# Predictions of a model fitted to DFT for known or invented materials

[ML-r²SCAN+U] Mg₃₀ZnMnO₃₂ (P4/mmm): electron effective mass = 0.37 mₑ
[ML-r²SCAN+rVV10] Rb₂CoNp₃Se₆ (C2/m): electron effective mass = 1.57 mₑ
[ML-DFT-r2SCAN] Cd₂AgCuF₈ (Pnma): electron effective mass = 10.5 mₑ
[ML-r²SCAN+U] K₄BaMn₃IO₉ (Cmcm): electron effective mass = 8.2 mₑ
[ML-DFT-r2SCAN] BeGeAs2 (P41212): electron effective mass = 0.38 mₑ
[ML-DFT-r2SCAN] Rb₄NaHo₂AgF₁₂ (Pnma): electron effective mass = 0.64 mₑ
[ML-DFT-r2SCAN] Ba₁₀N₅ClH₄ (P1): electron effective mass = 1.44 mₑ
[ML-r²SCAN+rVV10] AgP₄Se₃Cl (C2): electron effective mass = 0.87 mₑ